Properties predicted by machine learning for known or invented materials (not calculations).

We ran ML-r2SCAN+rVV10 on a (0001)-oriented surface of TiS₂ (P3̄m1, #164) and found that its vacuum work function is 6.0 eV. We ran ML-vdW-DF3-opt2 on Y₂Pt (R3̄m, #166) and found that its formation energy from the elements is -0.8 eV per atom. When the ZnO/AlGaN (Al fraction 0.0625) heterojunction (substrate: ZnO(101̄0)) is calculated with ML-HSE06 + SOC (remark: this method failed a lab check), the ΔEv (ZnO relative to Al₀.₀₆₂₅Ga₀.₉₃₇₅N) is 0.0 eV. We ran ML-r2SCAN+rVV10 on a two-layer SnTe₂S₆ slab (remark: this method failed a lab check) and found that its work of separation is 0.27 J/m2. We ran ML-HSE06 + SOC on the InAlN (In fraction 0.375)/InAlN (In fraction 0.0625) heterojunction (substrate: Al₀.₉₃₇₅Ga₀.₀₆₂₅N(0001)) (remark: this method failed a lab check) and found that its ΔEc (In₀.₀₆₂₅Al₀.₉₃₇₅N relative to In₀.₃₇₅Al₀.₆₂₅N) is 1.5 eV. When Tb on Ca's site in CaSc2S4 (Pnma) is calculated with ML-HSE06 (remark: further charges may be stable; 4f levels left out), the trap level Et − Ev (+1/0) is 2.2 eV. We ran ML-r2SCAN on BaY2Mg5 (I4/mmm) and found that its formation energy from the elements is 0.0 eV per atom. When C₆H₁₈Cl₄P₂Ge (P2₁/c, #14) is calculated with ML-r2SCAN+rVV10, the formation energy from the elements is -0.4 eV per atom. When glassy Si-Ti-K-O (cation ratio Si:Ti:K = 76:12:12) is calculated with ML-r2SCAN with HSE06's shift (remark: a learned potential made the glass; this method failed a lab check), the predicted Tauc bandgap Eg is 4.8 eV. We ran ML-r2SCAN+rVV10 with HSE06 band edges on YSi₂(101) [I4₁/amd] on Li₃Sb(110) [Fm3̄m], coincidence cell 2 (remark: this method failed a lab check) and found that its n-type barrier height is 0.6 eV. When amorphous S82Ta18 oxynitride with 37% N is calculated with ML-HSE06 (remark: a learned potential made the glass), the predicted band gap (tail states included) is 3.2 eV. We ran ML-r2SCAN on a (101̄1)-oriented surface of LaAgCdP₂ (P3m1, #156) and found that its surface formation energy is 0.6 J/m2.